Surrogate-model predictions

At the surrogate HSE06 level, a pair made of a Hf interstitial and In substituting for Hf (Hf_i–In_Hf) in monoclinic hafnium dioxide shows an E_bind (energy cost of separating the pair) for neutral defects of 5.09 eV.
At the ML-estimated HSE06 level, a pair made of a N substitutional and a Ca substitutional (N_Si–Ca_Si) in elemental silicon (Si) (remark: shallow levels aren't counted) shows a transition level ε(-1/0) measured from the VBM of 0.54 eV.
According to ML-HSE06, a pair made of Ta substituting for Al and Sn substituting for Al (Ta_Al–Sn_Al) in theta-aluminium oxide (C2/m, No. 12) (remark: shallow levels aren't counted) has a transition level ε(+1/+2) measured from the VBM of 4.02 eV.
At the surrogate HSE06 level, C on O's site next to Ca on Si's site in α-quartz SiO2 (P3221) shows an E_bind (energy cost of separating the pair) for C_O× + Ca_Si′ ⇌ (C_O–Ca_Si)′ of 2.65 eV.